Formula	Symmetry	System	Theory	Remark	Result
Ni2In3	P-3m1	(01-12) surface	ML-r²SCAN	-	work function 4.39 eV
AlHSSe	Cm, #8	-	ML-r2SCAN+rVV10	-	isotopically pure average lattice thermal conductivity at 300 K (r2SCAN, BTE) 7.4 W/m-K
monolayer WSi2N4 on Ni(111)	-	-	ML-r2SCAN+rVV10 with HSE06 band edges	this method failed a lab check	E$_c$ − E$_F$ at the interface 0.78 eV
MgO$_2$H$_2$(0001) grown on TlInS$_2$(0001)	-	-	ML-r2SCAN+rVV10	this method failed a lab check	work of separation W$_{sep}$ 0.21 J m-2
Ag$_3$Sr$_4$Zn	Pmm2, #25	-	ML-r²SCAN	-	predicted bandgap 0.00 eV
CdAlSbSe	Pca21	(320) surface	ML-r2SCAN+rVV10	-	surface formation energy 0.54 J m-2
β-Ga$_{0.75}$Al$_{1.25}$O$_3$/β-Ga$_{1.75}$In$_{0.25}$O$_3$, coherently strained to (001)-oriented β-Al$_{0.5}$Ga$_{1.5}$O$_3$	-	-	an ML model of a dielectric-dependent hybrid+SOC	this method failed a lab check	ΔE$_v$ (β-Al$_{1.25}$Ga$_{0.75}$O$_3$ relative to β-In$_{0.25}$Ga$_{1.75}$O$_3$) -0.24 eV
ZrNi$_2$Si$_2$/BP(001) Schottky contact	-	-	ML-r²SCAN	-	interfacial energy per unit area (γ$_{int}$) 1.43 J m-2
O$_6$S$_2$Si	P2$_1$/c, #14	(10$\bar{1}$)-oriented surface, from the bulk band edges	ML-r²SCAN	-	E$_{vac}$ − E$_{VBM}$ 8.69 eV
P-3m1 Sb2Te(0001) on P-31m Li2ZrF6(10-10)	-	-	ML-r2SCAN+rVV10 with HSE06 band edges	this method failed a lab check	E$_c$ − E$_F$ at the interface 2.92 eV
InNi$_2$SSe$_2$	Cc, #9	neutral S vacancy (V$_{\mathrm{S}}$), at the S-rich extreme	ML-r²SCAN	-	E$_{form}$ 2.47 eV
Ni$_3$S$_8$Ta$_2$	Pbam, #55	(Ni_Ta + Ta_Ni) defect complex, charge: 0	ML-r²SCAN	-	antisite pair formation energy (nearby sites) 2.33 eV
amorphous Ta46Si31Mg23 oxide	-	-	an ML model of a learned potential	-	mass density 5.06 g/cm^3
Y$_{0.5}$La$_{0.5}$InO$_3$/Pb$_{0.5}$Sr$_{0.5}$SnO$_3$, coherently strained to (001)-oriented BiScO$_3$	-	-	an ML model of a dielectric-dependent hybrid+SOC	this method failed a lab check	ΔE$_c$ (Sr$_{0.5}$Pb$_{0.5}$SnO$_3$ relative to La$_{0.5}$Y$_{0.5}$InO$_3$) -1.24 eV
CuS(0001) grown on SnSb$_2$Te$_4$(0001)	-	-	ML-r2SCAN+rVV10	this method failed a lab check	work of separation W$_{sep}$ 0.63 J m-2
a-Al$_2$O$_3$ covered by crystalline Zr$_3$TiN$_4$, interfacial oxygen 2 nm⁻²	-	-	ML-r²SCAN	a learned potential made the glass; this method failed a lab check	effective work function 3.95 eV
ordered Ba0.25Ca0.75CrSiO6	C2/c	(001)-oriented surface	ML-r2SCAN+rVV10	-	E$_{vac}$ − E$_{VBM}$ 7.29 eV
FeHf$_2$PtSb$_2$	I$\bar{4}$2d, #122	-	ML-r²SCAN	-	average linear thermal expansion coefficient at 300 K 7.4 ×10⁻⁶ K⁻¹
Dy$_2$Hf$_3$Se$_4$	P2$_1$/c, #14	(011)-oriented surface	ML-r²SCAN	-	surface formation energy 1.04 J m-2
non-crystalline Ge$_{0.07}$As$_{0.23}$Se$_{0.06}$S$_{0.64}$	-	-	ML-r2SCAN+rVV10	a learned potential made the glass	mass density 2.90 g/cm^3
NH4TiOF3	P21/c	(11-1) surface, from the bulk band edges	ML-HSE	-	E$_{vac}$ − E$_{VBM}$ 9.05 eV
B$_2$CaLi$_4$O$_6$	Pnnm, #58	(010)-oriented surface, from the bulk band edges	ML-r²SCAN	-	E$_{vac}$ − E$_{VBM}$ 5.75 eV
4H-SiC covered by a-Si$_{0.7}$Al$_{0.3}$O$_{1.13}$N$_{0.48}$	-	-	ML-r2SCAN with hybrid band edges	a learned potential made the glass; this method failed a lab check	electron barrier height 1.95 eV
GeLa$_3$	Pnma, #62	(010)-oriented surface	ML-BEEF-vdW, on RPBE's structures	-	E$_{ads}$ of COOH (BEEF-vdW) -2.60 eV
monolayer WSSe (S side down) on Al(110)	-	-	ML-r2SCAN+rVV10	-	unrelaxed interfacial cleavage energy 0.59 J m-2
CuInSe$_2$	I$\bar{4}$2d, #122	Se vacancy (V$_{\mathrm{Se}}$)	ML-HSE	further charges may be stable	E(-1/0) - E$_{VBM}$ 1.04 eV
CuIn$_8$Mo$_2$	P4/mmm, #123	-	ML-r²SCAN	-	modulus of rigidity 42.4 GPa
GeIn$_3$O$_6$	Ia$\bar{3}$, #206	-	ML-r2SCAN+rVV10	-	incompressibility 170 GPa
Ga$_2$IrO$_5$	C2/m, #12	-	ML-r²SCAN	-	ΔH$_f$ -1.53 eV per atom
a-Ta$_{0.82}$Al$_{0.11}$W$_{0.07}$	-	-	ML-r²SCAN	a learned potential made the glass	formation energy relative to the pure elements 0.12 eV per atom
PPd$_5$Ta	P4/mmm, #123	(105)-oriented surface	ML-r²SCAN	-	ΔE_H* (r2SCAN) -0.64 eV
non-crystalline As$_{0.09}$S$_{0.91}$	-	-	ML-HSE	a learned potential made the glass	predicted gap without tail states 3.17 eV